Machine-learning estimates, not calculations

ML-HSE06 predicts that a C_i interstitial next to a F_i interstitial in baddeleyite-type HfO2 has a pair binding energy for a Fermi level at the host's own trapped hole's level of -0.02 eV. ML-HSE06 gives a single Ga atom replacing Si paired with substitutional I on the C site at nearest-neighbour distance in 4H-SiC a neutral complex dissociation energy of 3.61 eV. estimated HSE06 predicts that Li on Al's site next to interstitial Na in α-Al2O3 has a binding energy with pair and constituents neutral of 7.92 eV. surrogate HSE06 gives F at a site normally held by N adjacent to substitutional C on the B site in bulk hexagonal BN a binding energy (positive if they attract) (Fermi level at mid-gap) of 1.24 eV. surrogate r2SCAN gives interstitial Bi in the +5 charge state in ZrO2 in P21/c (monoclinic) a kinetic barrier to long-range diffusion of 2.3 eV. ML-predicted HSE06 predicts that P on O's site next to Sn on Si's site in α-quartz SiO2 (remark: shallow levels aren't counted) has a +4/+3 ionization level above the VBM of 0.57 eV. ML-predicted HSE06 gives a complex of Fe at an Al site and a Fe atom occupying an Al site in 2H-AlN a binding energy of the +1 complex of 0.12 eV. estimated HSE06 gives the S_O substitutional defect directly beside C substituting for O in wurtzite ZnO (remark: shallow levels aren't counted) a E(+1/0) − E_VBM of 1.02 eV. estimated HSE06 predicts that the B_Zn substitutional defect directly beside a single La atom replacing Zn in zinc-blende ZnSe has an equilibrium binding energy at mid-gap of -0.01 eV. ML-estimated HSE06 predicts that the Be_Ga-O_i pair in β-Ga2O3 has a binding energy in the neutral charge state of 1.58 eV.